Sc6In7Al16 (Fm-3m, #225) / ML-r2SCAN / bulk modulus: 80 GPa
RbC4O3N2H4I (P21/c, #14) / ML-r2SCAN / predicted band gap: 3.21 eV
SrSc3Fe (Pm-3m, #221) / ML-r2SCAN / predicted band gap: 0.00 eV
InAs0.625P0.375/InAs0.25P0.75 on InP(001) / ML-HSE06 with spin–orbit coupling (remark: this method failed a lab check) / hole barrier from the first layer into the second: 0.23 eV
Co-P-Ta metallic glass (11 at.% P and 5 at.% Ta, balance Co) / ML-r2SCAN (remark: a learned potential made the glass) / density: 9.20 g/cm³
CrGe3S8F48 (R3) / ML-r²SCAN+rVV10 / bulk modulus: 13.4 GPa
Ge2BSb(100) surface (I-42d, #122) / ML-r2SCAN / surface energy: 0.94 J/m²
BaPd4Ag2 (I4/mmm, #139) / ML-r2SCAN / predicted band gap: 0.00 eV